Surrogate-model predictions

Q: What does ML-predicted r2SCAN+rVV10 give for a Pm-3m LiTl(110)/P-4m2 Ga2AsP(112) [zincblende (110)] junction (remark: this method failed a lab check: work of separation)?
A: The work of separation is 0.99 J/m².

Q: What does ML-predicted r2SCAN+rVV10 give for Pm-3n Mo3Si(110) on Pm-3m KZnF3(110) (remark: this method failed a lab check: work of separation)?
A: The work of separation is 1.49 J/m².

Q: What does ML-predicted r2SCAN+rVV10 give for a Fd-3m ZrMo2(100)/P63mc ZnO(11-20) junction (remark: this method failed a lab check: work of separation)?
A: The work of separation is 3.01 J/m².

Task: estimate the ML-predicted r2SCAN+rVV10 result for a Fm-3m La(100)/Fm-3m MgS(100) junction (remark: this method failed a lab check: work of separation).
Answer: work of separation 1.17 J/m²